Estimated by a model fitted to DFT

We ran ML-HSE06 on S on the Si sublattice adjacent to one Mg atom in place of a host C atom in 4H-SiC (P63mc) and found that its association energy for Mg_C(-2) + S_Si(0) → Mg_C–S_Si(-2) is 1.95 eV.